Estimates, from a fitted model

For each compound: ML-estimated band gap [eV]; ML-estimated fusion temperature [K]; ML-estimated incompressibility [GPa]; ML-estimated thermal conductivity [W m⁻¹ K⁻¹]; ML-estimated atomic volume Ω [Å³]
Zn0.9535Be0.0465Se: 2.8, 1677, 66, 7.6, 22.4
lithium bismuthate (LiBiO3): 2.4, 1193, 90, 4.6, 11.89
AgBiO2: 2.1, 1201, 63, 1.8, 17.52
Sr2ZnN1.9Br0.1: 1.6, 1450, 72, 2.6, 19.48
CsLi0.9Rb0.1MoO4: 4.3, 1069, 22.9, 1.4, 19.32
CuGa0.9In0.1Se2: 1.6, 1280, 65, 3.9, 22.1
Ba4Ge3Se2S8: 2.7, 1298, 35.3, 0.9, 27.7
Te2SI2: 1.2, 556, 17.7, 0.67, 35.1